Surrogate-model predictions

## A-lanthanum oxide, Ga substitutional on La complexed with Na in an interstitial position
ML-HSE06 results
binding energy (positive if they attract) (Ga_La(-2) + Na_i(+1) → Ga_La–Na_i(-1)): 0.76 eV

## molybdenite (molybdenum disulfide) (space group No. 194), Sr substitutional on Mo complexed with a vacant Mo site
surrogate HSE06 results
binding energy (positive if they attract) (Sr_Mo(0) + v_Mo(-1) → Sr_Mo–v_Mo(-1)): 2.54 eV

## hafnium oxide (HfO$_2$) (space group No. 29), Sn substitutional on Hf complexed with a Zr substitutional on Hf
ML-estimated HSE06 results
binding energy (positive if they attract) (between neutral defects): 0 eV

## fluorite calcium fluoride, Mg substitutional on Ca complexed with a Na substitutional on Ca
estimated HSE06 results
binding energy (positive if they attract) (Fermi level at mid-gap): 0.16 eV

## rutile TiO2 (space group P42/mnm), Be on Ti's site next to a vacancy of O
ML-estimated HSE06 results
binding energy (positive if they attract) (Be_Ti(-2) + v_O(+2) → Be_Ti–v_O(0)): 0.62 eV

## hexagonal boron nitride, Mg substitutional on B complexed with a W substitutional on B
ML-estimated HSE06 results
binding energy (positive if they attract) (between neutral defects): 3.55 eV

## 2H-WS2 (space group P63/mmc), C on W's site next to Se on S's site
estimated HSE06 results
binding energy (positive if they attract) (C_W(0) + Se_S(0) → C_W–Se_S(0)): 0.14 eV

## diamond cubic silicon (space group No. 227), substitutional Re complexed with substitutional S
ML-predicted HSE06 results
binding energy (positive if they attract) (Fermi level at the valence band's top): 0.19 eV

## cubic zinc sulfide, F substitutional on S complexed with Li in an interstitial position
estimated HSE06 results
binding energy (positive if they attract) (F_S(+1) + Li_i(+1) → F_S–Li_i(+2)): -0.18 eV

## 2H-aluminum nitride, As substitutional on N complexed with the N self-interstitial
ML-estimated HSE06 results
binding energy (positive if they attract) (As_N(+2) + N_i(+2) → As_N–N_i(+4)): 1.21 eV

## cubic gallium arsenide, Sb substitutional on Ga complexed with the As self-interstitial
estimated HSE06 results
binding energy (positive if they attract) (Sb_Ga(+2) + As_i(-1) + e⁻ → Sb_Ga–As_i(0)): 0.97 eV

## MgO (space group Fm-3m), Al on Mg's site next to Y on Mg's site
ML-HSE06 results
binding energy (positive if they attract) (between neutral defects): 0.46 eV

## alpha-quartz silica, Sn substitutional on Si complexed with a vacant Si site
ML-HSE06 results
binding energy (positive if they attract) (Sn_Si(0) + v_Si(-4) → Sn_Si–v_Si(-4)): 1.31 eV

## α-gallium nitride, W substitutional on Ga complexed with the Ga self-interstitial
estimated HSE06 results
binding energy (positive if they attract) (W_Ga(0) + Ga_i(+1) → W_Ga–Ga_i(+1)): 1.78 eV

## HZO (HfZrO$_4$) (space group No. 7), Mg substitutional on Zr complexed with a vacant Hf site, long-range-ordered alloy
surrogate HSE06 results
binding energy (positive if they attract) (Mg_Zr(-2) + v_Hf(-2) → Mg_Zr–v_Hf(-4)): -0.02 eV

## IGZO (InGaZnO$_4$) (space group No. 10), Be substitutional on Ga complexed with a Li substitutional on Zn, long-range-ordered alloy
estimated HSE06 results
binding energy (positive if they attract) (between neutral defects): 0.42 eV

## 3C-silicon carbide (space group No. 216), Bi substitutional on Si complexed with N in an interstitial position
estimated HSE06 results
binding energy (positive if they attract) (Bi_Si(+1) + N_i(+1) → Bi_Si–N_i(+2)): -0.71 eV

## alpha-alumina (space group No. 167), As substitutional on Al complexed with a Ti substitutional on Al
ML-HSE06 results
binding energy (positive if they attract) (As_Al(0) + Ti_Al(+1) → As_Al–Ti_Al(+1)): 0.42 eV

## diamond (carbon), substitutional F complexed with substitutional Sb
ML-HSE06 results
binding energy (positive if they attract) (F_C(+1) + Sb_C(+1) → F_C–Sb_C(+2)): 1.63 eV

## zincblende SiGe, Cu substitutional on Si complexed with N in an interstitial position, long-range-ordered alloy
ML-predicted HSE06 results
binding energy (positive if they attract) (Cu_Si(-1) + N_i(0) → Cu_Si–N_i(-1)): 0.86 eV

## diamond-cubic germanium, Li in an interstitial position complexed with Mn in an interstitial position
ML-predicted HSE06 results
binding energy (positive if they attract) (between neutral defects): 0.38 eV

## beta-Ga2O3 (space group C2/m), Li on Ga's site next to a vacancy of Ga
ML-HSE06 results
binding energy (positive if they attract) (Li_Ga(-1) + v_Ga(+1) → Li_Ga–v_Ga(0)): 1.21 eV

## bixbyite indium oxide (space group No. 206), Be substitutional on In complexed with a P substitutional on In
ML-HSE06 results
binding energy (positive if they attract) (between neutral defects): 2.56 eV

## alpha-beryllium oxide, Ga substitutional on Be complexed with H in an interstitial position
surrogate HSE06 results
binding energy (positive if they attract) (Ga_Be(-3) + H_i(-1) → Ga_Be–H_i(-4)): -0.78 eV